Estimates from a network trained on simulations for real and hypothetical materials (not first-principles results):

## HBaNpN3 (Cmcm)
ML-r2SCAN meta-GGA results
formation energy with spin-orbit coupling: -1.05 eV/atom